At the ML-r2SCAN+rVV10 with HSE06 band edges level, the P-31m Ta2N(10-10)/P4_2/mnm MgF2(101) interface, fit 4 (remark: this method failed a lab check) shows a φ_Bp of 7.1 eV. According to ML-r2SCAN+rVV10 with HSE06 band edges, the P4_132 Nb3Al2C(110)/Pnnm FeP2(010) interface (remark: this method failed a lab check) has a φ_Bp of 1.3 eV. At the ML-r2SCAN+rVV10 with HSE06 band edges level, the R-3m Sb(0001)/Fm-3m SrO(100) interface (remark: this method failed a lab check) shows a φ_Bp of 1.3 eV. At the ML-r2SCAN+rVV10 with HSE06 band edges level, P-6m2 TaN(10-10) on Pmc21 AlInN2(010) [wurtzite (10-10)] (remark: this method failed a lab check) shows a φ_Bp of 2.0 eV. According to ML-r2SCAN+rVV10 with HSE06 band edges, the Fm-3m Al(100)/P4/nmm AgLaOS(001) interface (remark: this method failed a lab check) has a φ_Bp of 0.9 eV. According to ML-r2SCAN+rVV10 with HSE06 band edges, Fm-3m Au(100) on P-3m1 CaO2H2(0001) (remark: this method failed a lab check) has a φ_Bp of 1.7 eV. According to ML-r2SCAN+rVV10 with HSE06 band edges, the Fm-3m Cu(100)/I4/mmm OsAl2(110) interface, fit 3 (remark: this method failed a lab check) has a φ_Bp of 0.2 eV. At the ML-r2SCAN+rVV10 with HSE06 band edges level, the Fm-3m Pt(111)/I-42m NiSi3P4(102) interface (remark: this method failed a lab check) shows a φ_Bp of 0.4 eV.